Properties predicted by machine learning for real and hypothetical materials

Crystal, Symmetry, Case, Method, Remark, Result
"TiSi/Al2O3 gate stack, interfacial oxygen 2 nm⁻²", -, -, ML-r2SCAN, a learned potential made the glass; this method failed a lab check, effective work function 4.07 eV
a-Si0.79Y0.19Sc0.02OxNy (N/(N+O) = 0.09), -, -, ML-HSE06, a learned potential made the glass, estimated E_g (with band tails) 5.09 eV
junction between YScO3 and SrZrxSn1−xO3 (x = 0.25) on LaInO3(001), -, -, an ML model of a dielectric-dependent hybrid with spin–orbit coupling, this method failed a lab check, E_c(second layer) - E_c(first layer) -1.72 eV
junction between GaP1−xSbx (x = 0.625) and In0.25Ga0.75As0.1875P0.8125 on In0.4375Ga0.5625As(110), -, -, ML-HSE06 with spin–orbit coupling, this method failed a lab check, E_c(second layer) - E_c(first layer) -0.40 eV
Ge2NiSc2, "C2/m, #12", -, ML-r2SCAN, -, estimated band gap 0.00 eV
C17H12O5, "P2_1, #4", (011)-oriented surface, ML-r2SCAN+rVV10, -, surface energy γ 0.13 J/m²
As4O11Zn, "Cmce, #64", -, ML-r2SCAN, -, m_e* 0.31 m₀
amorphous Ti66Ca21Si7W6, -, -, ML-r2SCAN, a learned potential made the glass, volumetric mass density 4.06 g/cm^3
U2CI3, Ibam, (110) surface, ML-r2SCAN, -, WF 4.02 eV
Cs2GeTe4Zn, "I-42m, #121", (110)-oriented surface, ML-r2SCAN+rVV10, -, IP 2.98 eV
Ca5Ge3O11, P-1, Li on Ca's site, ML-r2SCAN with HSE06 band edges, further charges may be stable, trap level E_t − E_v (-/0) 1.45 eV
B6Si2Y, "Immm, #71", (112)-oriented surface, ML-r2SCAN, -, surface energy γ 1.70 J/m²